formula & symmetry & system & theory & remark & result \\
\hline
tetragonal Ni$_{7}$ZnAs$_{2}$ & #139 & - & ML-r2SCAN & - & bulk modulus 177 GPa \\
CuInS$_{2}$(101) with a HgI$_{2}$(001) overlayer & - & - & ML-r2SCAN+rVV10 with HSE06 band edges & - & E$_{v}$(HgI$_{2}$) - E$_{v}$(CuInS$_{2}$) -0.7 eV \\
P4mm BaTiO3(100) on R3m MoS2(0001) & - & - & ML-r2SCAN+rVV10 with HSE06 band edges & - & E$_{v}$(BaTiO$_{3}$) - E$_{v}$(MoS$_{2}$) -1.2 eV \\
Ag3RuS8 & P21/c & - & ML-r2SCAN & without LO-TO splitting & highest optical phonon frequency at Γ 480 cm^-1 \\
a-S-Ta-Sb (20 at.% Ta and 16 at.% Sb, balance S) & - & - & ML-r2SCAN+rVV10 & a learned potential made the glass & dens. 5.2 g/cm^3 \\
AuSb$_{2}$/Si(110) Schottky contact & - & - & ML-r2SCAN & - & interface energy per unit area 0.7 J m-2 \\
a-Si$_{18.1}$La$_{15.9}$Ti$_{2.3}$Y$_{1.5}$O$_{52.9}$N$_{9.3}$ & - & - & an ML model of a learned potential & - & dens. 4.5 g/cm^3 \\
a-Te-Se-In (39 at.% Se and 15 at.% In, balance Te) & - & - & ML-r2SCAN & a learned potential made the glass & ε(0) 27 \\
SrCa2CdO4 & R-3m & Sr vacancy, in the growth that favours it most & ML-r2SCAN with HSE06 band edges & further charges may be stable & defect formation enthalpy with the Fermi energy at midgap 0.8 eV \\
K5Na2V2As2O13 & P21/m & - & ML-r2SCAN & without LO-TO splitting & highest optical phonon frequency at Γ 945 cm^-1 \\
ZrTe$_{2}$–monolayer GeSe interface & - & - & ML-r2SCAN+rVV10 & - & work per unit area to rigidly separate the interface 0.3 J m-2 \\
orthorhombic ZnS$_{2}$C$_{2}$ & #64 & $\mathrm{V_{Zn}}$ & ML-HSE06 & further charges may be stable & acceptor level (0/-1) above E$_{v}$ 0.8 eV \\